Estimates for ideal, clean interfaces

ML-predicted r²SCAN+rVV10 gives Pb(111) on top of HfO2(100) (polar orthorhombic hafnia type) (remark: this method failed a lab check: a work of adhesion's change between two substrates) an ideal work of separation (W_sep) of 0.48 J/m^2. ML-predicted r²SCAN+rVV10 gives a Li3NbO4(100) [I-43m]/BiOF(001) [P4/nmm] junction a separation work of 0.58 J/m^2.